Estimates, from a fitted model

For each compound: ML-estimated CTE [10⁻⁶/K]; ML-estimated heat of formation [eV per atom]
La0.3Gd0.7C2, 11.0 -0.30
Al0.9AsB0.1, 4.9 -0.50
V2AuC, 9.1 -0.38
Eu2FeH6, 16.7 -0.59
B0.9Ga0.1, 6.8 -0.03
KTa0.64Nb0.36O3, 7.5 -2.9
PdPt2, 9.7 -0.01
VFeCoNi, 12.7 -0.13
PNiAl, 11.6 -0.68
Ir5Si3, 9.1 -0.56
TaTl6P3O13, 20.3 -2.0
CrFeNiAu, 13.7 0.01
SbTe, 17.2 -0.12
Ir4O11Tb2, 6.2 -1.7
IrI3, 22.0 -0.22
LuPO3, 8.6 -3.1
Mg2NiGe2Pt5, 12.6 -0.62
Zr2AsSe, 10.1 -1.4
Zn3Al2Si3O12 (Ia-3d), 6.4 -2.9
Ho0.8Sr0.2, 15.1 -0.01
NaYbMo2O8, 9.9 -2.6
Pb0.9Cd0.1Te, 20.6 -0.36
ScHS, 12.4 -1.5
LuSn2, 14.9 -0.57